## Ag8Ga2Al3 in C2/m
ML-r²SCAN results
plasma energy: 5.91 eV

## HfCoNiZn in F-43m
ML-r²SCAN results
plasma energy: 4.11 eV

## Hf3Mn8Zn in Cmm2
ML-r²SCAN results
plasma energy: 1.42 eV

## SnSb2 in I4/mcm
ML-r²SCAN results
plasma energy: 5.79 eV

## Sc3Pd2As4 in C2/m
ML-r2SCAN+rVV10 results
plasma energy: 2.83 eV

## Mn2FeNi in I-4m2
ML-r²SCAN results
plasma energy: 4.19 eV

## PtTh2Te6 in Pm
ML-r2SCAN, from the Fermi surface results
average plasma frequency: 1.66 eV

## SrCu6Sb2 in P4/mmm
ML-r²SCAN results
plasma energy: 4.88 eV